Estimated by a model fitted to DFT

trigonal GeO$_2$(10-10) covered by rhombohedral BaTiO$_3$(11-20)
functional: ML-estimated r2SCAN+rVV10
ideal work of separation (W$_{sep}$): 2.3 J/m2

RuAl(110)/Zr-terminated orthorhombic perovskite-type CaZrO$_3$(010) interface
functional: ML-estimated r2SCAN+rVV10
remark: this method failed a lab check: a work of adhesion's change between two substrates
separation work: 1.65 J/m2